# Values estimated by a neural network for possibly hypothetical materials

Compound; Symmetry; System; Method; Remark; Result
V5Mo4W; P4/mmm; -; ML-r²SCAN; -; shear modulus of elasticity 63 GPa
MgAl2O4 (100)/BaHI (001) interface; -; -; ML-r2SCAN+rVV10; this method failed a lab check; interfacial work of separation 0.78 J/m²
Ga2SbP; P-4m2; (112) surface; an ML model of the study of adsorption in HSE06+D4 (starting from r2SCAN's structures); -; ΔE_ads of H (HSE06-D4) 0.26 eV
Y6AsS3(10-2) slab; P2_1/m; -; ML-r²SCAN; -; surface energy per unit area 0.92 J/m²
B13C3N12; P-6; Cu interstitial; an ML model of the study of a defect (r2SCAN, against HSE06's band edges); further charges may be stable; defect formation energy at mid-gap under the most favorable growth conditions 3.32 eV
amorphous Al7S23Te70; -; -; ML-r2SCAN+rVV10; a learned potential made the glass; dens. 4.98 g cm⁻³
Si3Ge (112) [diamond structure (110)]/CaZnF4 (112) interface; -; -; ML-r2SCAN+rVV10 with HSE06 band edges; -; valence band discontinuity ΔEv (positive if higher in Si3Ge) 5.84 eV
Rb3MnCl6; P2_1/c; -; ML-r2SCAN+U+rVV10; -; CBM effective mass 9.6 m₀